Machine-learning estimates, not calculations

## Ir (111) in contact with Sr-ended SrHfO3 (101) (orthorhombic perovskite type)
ML-predicted r2SCAN+rVV10 results
remark: this method failed a lab check: a work of adhesion's change between two substrates
work of separation: 1.09 J/m^2

## cubic YZn (110) on a monoclinic CuAl (10-1) substrate
ML-predicted r2SCAN+rVV10 results
work of separation: 2.62 J/m^2

## fluorite-type PtIn2 (110) on a fcc Cu (111) substrate
ML-predicted r2SCAN+rVV10 results
work of separation: 2.47 J/m^2

## TiSi2 (010) (Cmcm) on a cubic PmPo (100) substrate
ML-predicted r2SCAN+rVV10 results
work of separation: 1.76 J/m^2

## cubic MgPd (110) on an orthorhombic BaSi2O5 (100) substrate
ML-predicted r2SCAN+rVV10 results
remark: this method failed a lab check: work of separation
work of separation: 0.72 J/m^2

## I4/mmm HfH2(112) on Pm-3m SrTiO3(110)
ML-predicted r2SCAN+rVV10 results
remark: this method failed a lab check: work of separation
work of separation: 1.99 J/m^2

## monoclinic Ni3Sn4 (20-1) on a WC-type ZrTe (11-20) substrate
ML-predicted r2SCAN+rVV10 results
work of separation: 2.13 J/m^2

## cubic LaRu2 (100) on a rhombohedral BaSnF6 (10-10) substrate
ML-predicted r2SCAN+rVV10 results
remark: this method failed a lab check: work of separation
work of separation: 0.9 J/m^2

## tetragonal SnO (001) on a trigonal MgO2H2 (0001) substrate
ML-predicted r2SCAN+rVV10 results
work of separation: 0.21 J/m^2

## P-421c Pd4Se(110) on R-3c Zr3O(10-11)
ML-predicted r2SCAN+rVV10 results
work of separation: 4.66 J/m^2

## Hf (0001) in contact with NiSi (011) (MnP type)
ML-predicted r2SCAN+rVV10 results
remark: this method has passed no lab check, and failed one on pairs that react
work of separation: 4.25 J/m^2

## orthorhombic Ti3B4 (001) on a cubic ZnSe (110) substrate
ML-predicted r2SCAN+rVV10 results
remark: this method failed a lab check: work of separation
work of separation: 1.62 J/m^2

## cubic Ir (100) on an orthorhombic ZrPtGe (100) substrate
ML-predicted r2SCAN+rVV10 results
work of separation: 5.61 J/m^2

## Fd-3m SrPd2(100) on I41/a SrWO4(001)
ML-predicted r2SCAN+rVV10 results
remark: this method failed a lab check: work of separation
work of separation: 1.03 J/m^2

## D022 NbGa3 (001) on a monoclinic In6S7 (001) substrate
ML-predicted r2SCAN+rVV10 results
remark: this method failed a lab check: work of separation
work of separation: 1.36 J/m^2

## cubic LaSb (100) on a fcc Au (111) substrate
ML-predicted r2SCAN+rVV10 results
work of separation: 1.56 J/m^2

## cubic CsBr (110) on an orthorhombic GeS (100) substrate
ML-predicted r2SCAN+rVV10 results
work of separation: 0.29 J/m^2

## Pbam Y4C5(010) on P-4m2 HgCdTe2(100) [zincblende (110)]
ML-predicted r2SCAN+rVV10 results
remark: this method failed a lab check: work of separation
work of separation: 1.72 J/m^2

## delafossite PtCoO2 (0001) on a cubic HfRu (100) substrate
ML-predicted r2SCAN+rVV10 results
work of separation: 7.06 J/m^2

## hexagonal PdTe (10-11) on an orthorhombic Ba2ZnAs2 (010) substrate
ML-predicted r2SCAN+rVV10 results
remark: this method failed a lab check: work of separation
work of separation: 1.03 J/m^2

## hexagonal HfB2 (0001) on an orthorhombic YSi (111) substrate
ML-predicted r2SCAN+rVV10 results
work of separation: 3.25 J/m^2

## Fd-3m Si(111) on R-3m RbHoS2(0001)
ML-predicted r2SCAN+rVV10 results
work of separation: 0.32 J/m^2

## hexagonal ZrNi3 (10-10) on a tetragonal ZnCN2 (100) substrate
ML-predicted r2SCAN+rVV10 results
remark: this method failed a lab check: work of separation
work of separation: 1.72 J/m^2

## Be (0001) in contact with Sr-ended SrMoO3 (001) (cubic perovskite type)
ML-predicted r2SCAN+rVV10 results
remark: this method has passed no lab check, and failed one on pairs that react
work of separation: 1.33 J/m^2

## P63/mmc Ti3AlC2(0001) on Fm-3m SrF2(111)
ML-predicted r2SCAN+rVV10 results
remark: this method failed a lab check: work of separation
work of separation: 0.89 J/m^2

## cubic Si (100) on a tetragonal CuBSe2 (101) substrate
ML-predicted r2SCAN+rVV10 results
work of separation: 1.56 J/m^2

## tetragonal Nb4O5 (100) on an antifluorite Ir2P (110) substrate
ML-predicted r2SCAN+rVV10 results
work of separation: 3.88 J/m^2

## hexagonal NbN (10-10) on a hexagonal PdTe (10-10) substrate
ML-predicted r2SCAN+rVV10 results
work of separation: 0.42 J/m^2

## rock-salt TbTe (100) on a cubic NaBr (100) substrate
ML-predicted r2SCAN+rVV10 results
remark: this method failed a lab check: work of separation
work of separation: 0.5 J/m^2

## tetragonal Ta3B2 (100) on an orthorhombic Ag3Sn (001) substrate
ML-predicted r2SCAN+rVV10 results
work of separation: 2.56 J/m^2

## I4/mcm Nb5Si3(100) on P4/nmm AcOBr(001)
ML-predicted r2SCAN+rVV10 results
remark: this method failed a lab check: work of separation
work of separation: 0.42 J/m^2

## bcc Ta (111) on an orthorhombic Cu3Ge (100) substrate
ML-predicted r2SCAN+rVV10 results
work of separation: 3.74 J/m^2